crystal & method & remark & mean bond length [Å] \\
\hline
amorphous Te17.2B16.5Y2.9O63.4 & ML-r2SCAN+rVV10 & a learned potential made the glass & 1.826 \\
amorphous P–Lu–O–N (21.1 at.% P, 16.6 at.% Lu, 31.1 at.% O and 31.1 at.% N) & ML-r2SCAN+rVV10 & a learned potential made the glass & 2.004 \\
amorphous Co74Al18Hf8 & ML-r2SCAN meta-GGA & a learned potential made the glass & 2.591 \\
amorphous Hf13.8Al13Y10.4O62.8 & ML-r2SCAN+rVV10 & a learned potential made the glass & 2.089 \\